Q: What does ML-r²SCAN+U give for the (100) surface of Sr2CaNiV2F14 (C2/c) (from the bulk band edges)?
A: The ionisation energy is 5.90 eV.

Task: estimate the ML-RPBE result for the (112̄0) surface of SmTaC₂ (R3̄m).
Answer: energy of nitrogen adsorption with the revised Perdew–Burke–Ernzerhof (RPBE) functional -0.99 eV

Q: What does ML-DFT-PBEsol give for the (0 0 1) surface of Na₂CaHfO₄ (P2/m)?
A: The ionisation energy is 2.98 eV.

Q: What does an ML model of a learned potential give for amorphous germanium-arsenic-sulfur (53 at.% Ge, 14 at.% As and 33 at.% S)?
A: The ρ is 4.06 g/cc.

Task: estimate the ML-r²SCAN+rVV10 result for the (1 0 0) surface of K₃BiO₃ (P2₁3).
Answer: ionisation energy 3.68 eV

Q: What does ML-r²SCAN+rVV10 give for Bi₃AsSe₃ (P2₁/m)?
A: The hole effective mass is 0.232 m0.

Q: What does ML-r²SCAN+rVV10 give for Sc₂OSe₂ (R3m) (temperature: 300)?
A: The directionally averaged lattice thermal conductivity κl at 300 K for a monoisotopic composition (Peierls–Boltzmann equation, r2SCAN) is 7.6 W/m-K.

Task: estimate the ML-RPBE result for the (110) surface of HfPtNb (F-43m).
Answer: energy of hydrogen adsorption with the revised Perdew–Burke–Ernzerhof (RPBE) functional -0.85 eV

Q: What does ML-r²SCAN with HSE06 band edges give for Mo₃Os/InGaP₂(001) (remark: this method failed a lab check)?
A: The electron injection barrier is 0.81 eV.

Q: What does ML-DFT (r2SCAN) give for a dilute Pt solute in Pd (Fm-3m)?
A: The E_sol relative to the pure solute element is -0.10 eV.

Task: estimate the ML-hybrid DFT (HSE06) result for Al₃InGa₄Sb₂P₆ (Imm2).
Answer: estimated band gap 1.49 eV

Q: What does ML-DFT (r2SCAN) give for MgMnNi₆Pd₆Pt₈ (P4/mmm)?
A: The Drude plasma energy ħΩ_p is 5.29 eV.